compound, space group, functional, remark, result
Ba2YFeO6, Fm-3m, ML-r2SCAN+U and HSE06, -, static dielectric constant ε_0 28
C9H14Cl4, P-1, ML-hybrid DFT (HSE06), -, predicted band gap 5.8 eV
C7H7BrN2S, P-1, an ML model of an optimally tuned hybrid with spin-orbit coupling, -, predicted band gap 4.8 eV
Al16Ir3Sn, P2/c, ML-r2SCAN+rVV10, -, predicted band gap 0.0 eV
PoSe2Zn3, C2/c, ML-r2SCANh, without LO-TO splitting, top zone-centre optical mode 220 1/cm
"amorphous SiO2/HfO2 with a mixed-oxide dipole layer (50% C, 50% Gd)", -, ML-DFT (r2SCAN), a learned potential made the glass; this method failed a lab check; the HfO2 is largely crystalline, shift in threshold voltage -0.48 V
Al4Cd4GaS13Sr, P-1, ML-DFT (r2SCAN), -, "isotropic average of the lattice thermal conductivity tensor at room temperature without isotopic disorder (phonon Boltzmann equation, r2SCAN meta-GGA) 1.4 W/(m K)"
Si0.0625Ge0.9375/silicon heterostructure on GaAs(110), -, ML-HSE06 + SOC, this method failed a lab check, ΔE_v (Si0.0625Ge0.9375 relative to Si) 0.6 eV